Estimates for ideal, clean interfaces

estimated r²SCAN+rVV10 run on Zr (0001) on top of ZrB2 (10-11) finished: work of separation = 4.3 J/m²
estimated r²SCAN+rVV10 run on TbMg (100) on top of CuAl (001) finished: work of separation = 3 J/m²
estimated r²SCAN+rVV10 run on TiAl3 (112) on top of Nb3Au (110) finished: work of separation = 3.7 J/m²
estimated r²SCAN+rVV10 run on hexagonal GaN (10-10) on top of SrSe (100) finished: work of separation = 0.7 J/m²
estimated r²SCAN+rVV10 run on Ni2In3 (10-10) on top of Ni3Se2 (10-11) finished: work of separation = 1.4 J/m²
estimated r²SCAN+rVV10 run on Cu3Sn (021) on top of SrPd5 (10-10) finished: work of separation = 3.1 J/m²
estimated r²SCAN+rVV10 run on Fm-3m Yb(100) on Fd-3m YIr2(100) finished: work of separation = 3 J/m²
estimated r²SCAN+rVV10 run on CdTe (111)A on top of CdAs2 (100) finished: work of separation = 0.8 J/m²